Approximate values from a learned model for known or invented materials (not calculations)

RbBa2PuO6 (P21/c) by ML-r²SCAN → conduction-band effective mass 35 m_e
Au4 Pd3 Sc2 (C2/m) by ML-r²SCAN → predicted band gap Eg 0.0 eV
Mn1 Os1 Ti2 (Fm-3m), (331) slab by ML-r²SCAN → workfunction 4.0 eV
Au5 Ga2 Rh5 (C2/m) by ML-r²SCAN → plasma frequency 3.6 eV
P4/mbm Hf3Si2(100)/P42/mnm IrO2(110) by ML-r²SCAN+rVV10 (remark: this method failed a lab check) → interfacial work of separation 5.5 J m⁻²
Sn(100)/ZrNCl monolayer contact by ML-r²SCAN+rVV10 → unrelaxed work of adhesion 0.3 J m⁻²
C2H13B11KNO (C2/m) by ML-r²SCAN and r²SCAN+rVV10 → static dielectric constant 3.8
P63/mmc Zr(10-10)/P63/mmc Ti(0001) by ML-r²SCAN+rVV10 (remark: this method failed a lab check) → interfacial work of separation 3.9 J m⁻²
amorphous Si51Ca33Ti16 oxide by ML-r²SCAN+rVV10 (remark: a learned potential made the glass) → ΔE_form -3.2 eV atom⁻¹
P63/mmc MoSe2(0001)/F-43m HfPdSn(110) heterostructure by ML-r²SCAN+rVV10 with HSE06 band edges → valence band offset Ev(MoSe2) − Ev(HfPdSn) -0.6 eV
Co1 Mg1 Mn8 Nb7 Pd14 (P3m1), (01-11) slab by ML-BEEF-vdW, on RPBE's structures → E_ads(N) from BEEF-vdW -1.6 eV
Na3BiO3 (I-43m) by ML-r²SCAN (remark: without LO-TO splitting) → maximum zone-center phonon frequency (no LO-TO splitting) 613 1/cm
Pbam PbZrO3(001)/Cmme Pb2OClF(010) heterostructure by ML-r²SCAN+rVV10 with HSE06 band edges → valence band offset Ev(PbZrO3) − Ev(Pb2OClF) 0.9 eV
interface of In0.625Ga0.375As0.75Sb0.25 with In0.75Al0.25As0.4375P0.5625 grown on InP(110) by ML-HSE06 + SOC (remark: this method failed a lab check) → conduction band offset Ec(In0.75Al0.25As0.4375P0.5625) − Ec(In0.625Ga0.375As0.75Sb0.25) 0.3 eV
Sm3Dy3Hf2Sn8 (C2/m) by ML-r²SCAN → room-temperature resistivity 72 μΩ-cm
RbLi(NO3)2 (P212121) by ML-r²SCAN → predicted band gap Eg 4.1 eV
Al3 Cu1 Mg2 (R-3m), (02-21) slab by ML-r²SCAN → workfunction 4.0 eV
Mo2I3Br3Cl2 (Cmc21) by ML-HSE → predicted band gap Eg 1.1 eV
N10 Sr5 Ti2 V1 Zr2 (P4) by ML-r²SCAN+rVV10 → compression modulus 121 GPa
a-SiO2/(Pa,Tl)Ox/a-HfO2 (Pa:Tl = 75:25 in the interlayer) by ML-r²SCAN (remark: a learned potential made the glass; this method failed a lab check; the HfO2 is largely crystalline) → Vth shift -0.36 V
Ag1 Cu1 Sn1 Te4 Zn1 (I-4), (211) slab by ML-r²SCAN+rVV10 → surface energy σ 0.5 J m⁻²
F23 Ga1 Pb1 S2 (Pmm2) by ML-HSE → predicted band gap Eg 5.2 eV
Cu2 Mo4 Sc3 (C2/m) by ML-r²SCAN → formation energy per atom 0.0 eV atom⁻¹
melt-quenched amorphous Si–Ti–O–N (24 at.% Si, 11.8 at.% Ti, 49.4 at.% O and 14.8 at.% N) by ML-HSE (remark: a learned potential made the glass) → predicted electronic gap counting tail states 3.2 eV